| Formula | Symmetry | System | Functional | Remark | Result |
|---|---|---|---|---|---|
| Zn-Se-Te glass (29 at.% Se and 27 at.% Te, balance Zn) | - | - | an ML model of a learned potential | - | density 4.66 g/cc |
| amorphous Ga10Se79Te11 | - | - | ML-r2SCAN+rVV10 | a learned potential made the glass | energy of formation ΔE_f -0.06 eV atom⁻¹ |
| Cu | P4132 | dilute W solute | ML-r²SCAN | - | enthalpy of solution from the pure element 2.40 eV |
| Se-Te-Ge-Si glass (30 at.% Te, 11 at.% Ge and 4 at.% Si, balance Se) | - | - | ML-r2SCAN+rVV10 | a learned potential made the glass | energy of formation ΔE_f -0.05 eV atom⁻¹ |
| Co₃Al₂Mg₁₀H₂₁Cl₁₄ | Immm | - | ML-r²SCAN | - | ΔE_f -0.98 eV atom⁻¹ |
| NiY₃B₃ | Cmcm | (100) face | ML-RPBE | - | adsorption energy of HCOO calculated with the RPBE functional -3.56 eV |
| AuLaC₃O₉ | P4₂/nmc | Sc-for-La substitution, in the growth that favours it most | ML-r2SCAN with HSE06 band edges | further charges may be stable | defect formation enthalpy with the Fermi energy at midgap 1.54 eV |
| CaTiB₂O₆ | R3̄ | - | ML-r²SCAN | without LO-TO splitting | highest-frequency Γ mode without LO–TO splitting 1221 cm⁻¹ |
| tantalum zirconium germanium hafnium oxide glass (Zr/(Ta+Zr+Ge+Hf) = 0.3, Ge/(Ta+Zr+Ge+Hf) = 0.18, Hf/(Ta+Zr+Ge+Hf) = 0.14) | - | - | ML-r2SCAN with HSE06's shift | a learned potential made the glass; this method failed a lab check | estimated Tauc band gap 4.93 eV |
| RbSbHgO₃ | P1 | - | ML-HSE06 | - | estimated band gap E_g 3.35 eV |
| CaGdPt4 | F-43m | (331) surface | ML-r²SCAN | - | surface energy σ 1.53 J/m2 |
| Ag₉Ga₇In₃Zn₃Y₂ | P4mm | - | ML-r²SCAN | - | bulk modulus 83 GPa |
| Ti₃Na₂O₇ | P2₁/m | - | ML-HSE06 | - | estimated band gap E_g 4.75 eV |
| V₂La₄Sr₂C₅N₅ | R3̄m | (101̄4) face | ML-r²SCAN | - | electron work function 2.19 eV |
| Fe(110) [Im3̄m]/ZnSe(100) [F4̄3m], lattice match 2 | - | - | ML-r2SCAN+rVV10 with HSE06 band edges | this method failed a lab check | E_c − E_F at the interface 1.37 eV |
| SiO | Pca2₁ | - | ML-GW (G0W0 from r2SCAN) | - | estimated band gap E_g 2.96 eV |
| silicon strontium hafnium oxide glass (Sr/(Si+Sr+Hf) = 0.27, Hf/(Si+Sr+Hf) = 0.18) | - | - | ML-r2SCAN+rVV10 | a learned potential made the glass | energy of formation ΔE_f -3.24 eV atom⁻¹ |
| Hf₂Al₂BaO₈ | P3̄ | - | ML-r²SCAN | without LO-TO splitting | highest-frequency Γ mode without LO–TO splitting 960 cm⁻¹ |
| SnSr₄GeO₈ | P2₁/c | - | ML-r²SCAN | - | electronic contribution to the dielectric constant 3.47 |
| Hf₅Ti₂In₄SiMo | R3m | - | ML-r²SCAN | - | bulk modulus 119 GPa |
| Ag2Zn3O4 | R3m | - | ML-r2SCAN+rVV10 | - | estimated band gap E_g 0.10 eV |
| amorphous Y52Al44Si4 oxide | - | - | ML-r2SCAN+rVV10 | a learned potential made the glass | energy of formation ΔE_f -3.55 eV atom⁻¹ |
| Au3Sn | Pm-3m | - | ML-r²SCAN | - | ΔE_f 0.03 eV atom⁻¹ |
| MnTl₂Br₅ | Pmma | - | ML-HSE06 | - | estimated band gap E_g 0.06 eV |
| Mo(110) [Im3̄m]/BaWO₄(001) [I4₁/a], lattice match 3 | - | - | ML-r2SCAN+rVV10 with HSE06 band edges | this method failed a lab check | E_c − E_F at the interface 1.53 eV |
| Mg4Te3S | Pmm2 | - | ML-HSE06 | - | estimated band gap E_g 2.74 eV |
| Zn₂Ag₂YP₃O₁₂ | I4₁/acd | - | ML-HSE06 | - | estimated band gap E_g 3.99 eV |
| IrSr/a-ZrO₂, with 2 interfacial O atoms per nm² | - | - | ML-r²SCAN | a learned potential made the glass | unrelaxed work of separation 2.89 J/m2 |
| Al₀.₁₂₅Ga₀.₈₇₅As₀.₅₆₂₅Sb₀.₄₃₇₅/Hg₀.₅Zn₀.₅Se interface, (001) orientation, at the in-plane lattice constant of InP | - | - | ML-HSE06 with spin–orbit coupling | this method failed a lab check | hole barrier from the first layer into the second layer 0.75 eV |
| ML ZrNCl contacted by Rh(111) | - | - | ML-r2SCAN+rVV10 with HSE06 band edges | this method failed a lab check | E_c − E_F at the interface 0.25 eV |
| CoAl2BN4 | Pmn21 | - | ML-r²SCAN | - | high-frequency dielectric constant ε_∞ (r2SCAN) 6.96 |
| lacunar spinel Mo₄GaSe₈ | - | - | ML-r²SCAN | - | effective mass of holes 5.1 m0 |